Within ML-DFT-r2SCAN, Sc6Al3TeSe2 (C2/m) is found to have a reflectivity at 450 nm of 40.7 %.